Rough figures, taken from calculations and perturbed at random.

The value we adopt for the approximate HSE06 segregation energy (from the interior of Al0.25Ga0.75N) of O in place of N at the interface of Al0.25Ga0.75N on GaN(0001) (2.85×10¹⁴ per cm²) is about -0.06 eV.
In approximate r²SCAN, the segregation energy (from the interior of In0.5Ga0.5P) associated with Ge replacing Ga or In at the interface of In0.5Ga0.5P grown on GaAs(001) (1.56×10¹⁴ per cm²) is -0.10 eV.
The approximate HSE06 segregation energy (from the interior of In0.25Ga0.75N) for S in place of N at the interface of In0.25Ga0.75N on GaN(0001) (2.85×10¹⁴ per cm²) is about 0.0 eV.
Approximate r²SCAN segregation energy (from the interior of AlN) for C in place of N at the interface of AlN on GaN(0001) (2.85×10¹⁴ per cm²): about -1.2 eV.
Approximate HSE06 segregation energy (from the interior of In0.25Ga0.75N) for Mg replacing Ga or In at the interface of In0.25Ga0.75N grown on GaN(0001) (2.85×10¹⁴ per cm²): about 0.0 eV.
The entry for Se in place of N at the interface of Al0.25Ga0.75N on GaN(0001) (2.85×10¹⁴ per cm²) records the approximate r²SCAN segregation energy (from the interior of GaN) as about 0.0 eV.
The approximate r²SCAN value of the segregation energy (from the interior of GaAs) for H_i at the Al0.25Ga0.75As/GaAs(001) heterointerface (0.78×10¹⁴ per cm²) is about -0.07 eV.
Q: What is the approximate r²SCAN segregation energy (from the interior of Al0.25Ga0.75N) for F as an interstitial at the interface of Al0.25Ga0.75N on GaN(0001) (2.85×10¹⁴ per cm²)? A: about -0.08 eV.
The approximate HSE06 segregation energy (from the interior of Si) for C_Ge or C_Si at the Si0.5Ge0.5/Si(001) interface (1.69×10¹⁴ per cm²) (remark: the alloy is an ordered stand-in) is 0.0 eV.
The approximate HSE06 segregation energy (from the interior of Si0.5Ge0.5) for interstitial F at the Si0.5Ge0.5/Si(111) interface (1.95×10¹⁴ per cm²) (remark: the alloy is an ordered stand-in) is about 0.01 eV.
Note on interstitial Cl at the Si0.5Ge0.5/Si(111) interface (1.95×10¹⁴ per cm²) (remark: the alloy is an ordered stand-in): segregation energy (from the interior of Si) with approximate HSE06 is about -0.29 eV.
Based on approximate r²SCAN, the segregation energy (from the interior of Si) for B_Ge or B_Si at the Si0.5Ge0.5/Si(111) interface (0.65×10¹⁴ per cm²) (remark: the alloy is an ordered stand-in) is estimated at about -0.25 eV.
With the approximate HSE06 functional, the segregation energy (from the interior of Ge) for interstitial F at the Ge/Si(111) interface (1.95×10¹⁴ per cm²) (remark: another sort of site lies lower) works out to 0.0 eV.
The table lists the approximate r²SCAN segregation energy (from the interior of Si0.5Ge0.5) for Sb_Ge or Sb_Si at the Si0.5Ge0.5/Si(111) interface (0.65×10¹⁴ per cm²) (remark: the alloy is an ordered stand-in) as about -0.04 eV.
Entry for Sc replacing Al or In at the interface of In0.5Al0.5As grown on InP(001) (1.43×10¹⁴ per cm²): approximate r²SCAN segregation energy (from the interior of InP) = about 0.06 eV.
